So the ML-estimated Youngs modulus of Si0.06B3.94C is 470 GPa.
Al₃Co₀.₄Cu₁.₆, ML-estimated Young modulus: 170 GPa (RT)